Estimates for ideal, clean interfaces

ML-r2SCAN+rVV10 predicts that P63/mmc TaS2(0001) on R-3m As(0001) has a work of separation of 0.39 J/m².
ML-r2SCAN+rVV10 predicts that P4/mbm Hf3Ge2(110) on Pm-3m HoHg(110) has a work of separation of 2.91 J/m².
ML-r2SCAN+rVV10 predicts that Pnnm In4Se3(100) on Pm-3m KMgF3(100) has a work of separation of 0.39 J/m².
ML-r2SCAN+rVV10 gives Pmna PdP2O6(010) on Fm-3m PbSe(100) a work of separation of 0.52 J/m².